{"formula": "NaSrTm2Se2O9", "sg": "P-1", "xc": "ML-r2SCAN shifted to the HSE06 gap", "589 nm absorption coefficient due to k-conserving transitions [per μm]": 0.0}
{"formula": "rhombohedral SnTlBr3", "sg": "R3c", "xc": "ML-r2SCAN+rVV10", "elastic tensor component C33 [GPa]": 15}
{"formula": "hexagonal Fe3SiSe2", "sg": "P6_3/mmc", "xc": "ML-DFT (r2SCAN)", "atomic volume [A^3/atom]": 17.5}
{"formula": "V4Ag2Ga", "sg": "R-3m", "xc": "ML-DFT (r2SCAN)", "ε2^inter(1.25 eV)": 31.1}